Output of a DFT surrogate for materials that may not exist.

| Formula | Theory | Remark | Unrelaxed work of separation [J/m²] |
|---|---|---|---|
| BiSc on top of amorphous Al<sub>2</sub>O<sub>3</sub>, interfacial oxygen 2 nm⁻² | ML-DFT-r2SCAN | a learned potential made the glass | 2.3 |
| ZrBa on top of amorphous SiO<sub>2</sub> | ML-DFT-r2SCAN | a learned potential made the glass | 2.6 |